Surrogate-model predictions for real and hypothetical materials.

ML-r²SCAN+rVV10 run on amorphous Al–Mg–Ta–O (18.6 at.% Al, 15.4 at.% Mg, 6.5 at.% Ta and 59.5 at.% O) (remark: a learned potential made the glass) finished: formation energy = -3.11 eV/atom
ML-r²SCAN+rVV10 run on amorphous AsSeS (atomic ratio As:Se:S = 50:18:32) (remark: a learned potential made the glass) finished: formation energy = -0.03 eV/atom
ML-r²SCAN+rVV10 run on amorphous C:H (85 at.% C and 15 at.% H, 3.221 g/cm3) (remark: a learned potential made the glass) finished: formation energy = 0.51 eV/atom
ML-r²SCAN+rVV10 run on amorphous B–Ta–Ti–Zr–O (24.9 at.% B, 5.1 at.% Ta, 4.4 at.% Ti, 2.2 at.% Zr and 63.4 at.% O) (remark: a learned potential made the glass) finished: formation energy = -2.76 eV/atom
ML-r²SCAN+rVV10 run on amorphous Hf–Si–Y–Ge–O (13.8 at.% Hf, 10.3 at.% Si, 6.5 at.% Y, 3.8 at.% Ge and 65.6 at.% O) (remark: a learned potential made the glass) finished: formation energy = -3.30 eV/atom
ML-DFT-r2SCAN run on amorphous Zr56P27Ir12Si5 (remark: a learned potential made the glass) finished: formation energy = -0.97 eV/atom
ML-r²SCAN+rVV10 run on amorphous In59Mg22Sn12Zn7 oxide (remark: a learned potential made the glass) finished: formation energy = -1.96 eV/atom
ML-r²SCAN+rVV10 run on amorphous La65Ti31B4 oxide (remark: a learned potential made the glass) finished: formation energy = -3.63 eV/atom
ML-r²SCAN+rVV10 run on amorphous Ga–Al–Y–O (20.4 at.% Ga, 12 at.% Al, 7.6 at.% Y and 60 at.% O) (remark: a learned potential made the glass) finished: formation energy = -2.72 eV/atom
ML-r²SCAN+rVV10 run on amorphous Si–K–Na–B–O (26.1 at.% Si, 10.3 at.% K, 1.6 at.% Na, 1.6 at.% B and 60.5 at.% O) (remark: a learned potential made the glass) finished: formation energy = -2.82 eV/atom
ML-r²SCAN+rVV10 run on amorphous WTeSe (atomic ratio W:Te:Se = 42:31:27) (remark: a learned potential made the glass) finished: formation energy = -0.09 eV/atom
ML-r²SCAN+rVV10 run on amorphous Zn–Ca–Sn–O (25.2 at.% Zn, 12.4 at.% Ca, 8.3 at.% Sn and 54.1 at.% O) (remark: a learned potential made the glass) finished: formation energy = -2.01 eV/atom
ML-r²SCAN+rVV10 run on amorphous In–Si–Sn–O (27.3 at.% In, 9.1 at.% Si, 1.5 at.% Sn and 62.1 at.% O) (remark: a learned potential made the glass) finished: formation energy = -2.09 eV/atom
ML-r²SCAN+rVV10 run on amorphous LuGeSiSe (atomic ratio Lu:Ge:Si:Se = 10:18:45:27) (remark: a learned potential made the glass) finished: formation energy = -0.26 eV/atom
ML-r²SCAN+rVV10 run on amorphous Si–Zn–Sr–O–N (21.6 at.% Si, 18.9 at.% Zn, 4.5 at.% Sr, 31.9 at.% O and 23.1 at.% N) (remark: a learned potential made the glass) finished: formation energy = -1.80 eV/atom
ML-r²SCAN+rVV10 run on amorphous Y84Zn12Mo4 oxide (remark: a learned potential made the glass) finished: formation energy = -3.55 eV/atom
ML-r²SCAN+rVV10 run on amorphous Al60Ge21W19 oxide (remark: a learned potential made the glass) finished: formation energy = -2.61 eV/atom
ML-r²SCAN+rVV10 run on amorphous Si–Ti–O–N (24.6 at.% Si, 13.3 at.% Ti, 34.8 at.% O and 27.3 at.% N) (remark: a learned potential made the glass) finished: formation energy = -2.18 eV/atom
ML-r²SCAN+rVV10 run on amorphous Bi–Ga–Te–O (16.9 at.% Bi, 13.8 at.% Ga, 7.7 at.% Te and 61.5 at.% O) (remark: a learned potential made the glass) finished: formation energy = -1.51 eV/atom
ML-r²SCAN+rVV10 run on amorphous In–Ga–Sn–O (29.5 at.% In, 6.3 at.% Ga, 3.5 at.% Sn and 60.7 at.% O) (remark: a learned potential made the glass) finished: formation energy = -1.81 eV/atom
ML-DFT-r2SCAN run on amorphous FeYB (atomic ratio Fe:Y:B = 41:17:42) (remark: a learned potential made the glass) finished: formation energy = -0.08 eV/atom
ML-r²SCAN+rVV10 run on amorphous Zr–Ti–Sc–O (22.9 at.% Zr, 6.2 at.% Ti, 5.1 at.% Sc and 65.8 at.% O) (remark: a learned potential made the glass) finished: formation energy = -3.63 eV/atom
ML-r²SCAN+rVV10 run on amorphous MgSe (atomic ratio Mg:Se = 8:92) (remark: a learned potential made the glass) finished: formation energy = -0.05 eV/atom
ML-DFT-r2SCAN run on amorphous CoWBP (atomic ratio Co:W:B:P = 41:38:16:5) (remark: a learned potential made the glass) finished: formation energy = 0.11 eV/atom